Neural-network predictions for known or invented materials (not first-principles results):

With ML-r²SCAN+rVV10 with HSE06 band edges, we obtain for I4/mmm Ba2ZrS4(001) on P-43m Cu3NbS4(100) a valence band offset Ev(Ba₂ZrS₄) − Ev(Cu₃NbS₄) of 0.42 eV.
Calculations on the (110) facet of MgNb₂O₄ [Pbcm] (from the bulk band edges) with ML-r2SCAN yield an ionization potential of 4.06 eV.